Predictions of a model fitted to DFT for known or invented materials:

formula  symmetry  system  theory  result
iron(II) oxide  F-43m  (110)-oriented surface  ML-RPBE  DFT-RPBE adsorption energy E_ads of H 0.0 eV
Sr3SbP  P2_1/c  -  ML-r2SCAN meta-GGA  static dielectric constant 17